Output of a DFT surrogate for real and hypothetical materials (not calculations):

When Ti3Pd5 on an AlN(0001) substrate is calculated with ML-r²SCAN with HSE06 band edges (remark: this method failed a lab check), the hole barrier is 2.85 eV.

We ran ML-r²SCAN+rVV10 on MnPd(001) (P4/mmm) grown on PdAs2(100) (Pa-3) and found that its contact potential is -0.64 eV.

We ran ML-r²SCAN on La9ZrScTi7N18 in P-4m2, tetragonal and found that its mean sound speed is 4.08 km/s.

We ran ML-r²SCAN on VMn8Cu2 in C2/m, monoclinic and found that its spin polarisation of current is 22 %.